Approximate values: calculated results with some random noise added.

[approximate PBE0] The transition level above valence band (-2/-3) for the vacancy-vacancy pair (V_O–V_Zr) in ordered Hf0.5Zr0.5O2 (Pc, #7, ordered alloy phase) is 5.5 eV.
The entry for the sulfur-vacancy pair (S_N–V_N) in c-BN (remark: S_N–v_N(0) can rearrange into a lower defect; S_N–v_N(-2) can rearrange into a lower defect; S_N–v_N(-2) has rearranged away from the named sites; S_N–v_N can rearrange into a lower defect) records the approximate DFT-r2SCAN transition level above valence band (0/-2) as 4.23 eV.
In the case of the aluminum-nitrogen pair (Al_Si–N_O) in zircon (ZrSiO4) (remark: Al_Si–N_O(+6) has rearranged away from the named sites; Al_Si–N_O(+6) may not be converged; Al_Si–N_O(+4) has rearranged away from the named sites), the transition level above valence band (+6/+4) from approximate DFT-r2SCAN is -0.17 eV.
For the transition level above valence band (+1/-1) for the aluminum-silicon pair (Al_Y–Si_Y) in cubic Y2O3, the approximate DFT-r2SCAN value is about 4.20 eV.
We report the approximate DFT-r2SCAN transition level above valence band (0/-1) for the lithium-silicon pair (Li_Ga–Si_Ga) in wurtzite GaN (P6_3mc, #186) as about 0.4 eV.
Using approximate DFT-r2SCAN, we find that the transition level above valence band (0/-2) for Ga on Mg's site next to Na on Mg's site in MgO (Fm-3m) is 5.0 eV.
